Estimates for ideal, clean interfaces

Ru(10-11)/Pd(110) by ML-predicted r2SCAN+rVV10 => interface separation energy 4.24 J/m2
YB2(10-10)/Ni3B(001) by ML-predicted r2SCAN+rVV10 => interface separation energy 5.29 J/m2